Machine-learning estimates, not calculations

At the ML-HSE06 level, Co migration by the vacancy mechanism in SiC (P63mc) (4H, on C's site, paired with a vacancy of C, charge 0) shows a diffusion barrier of 3.89 eV.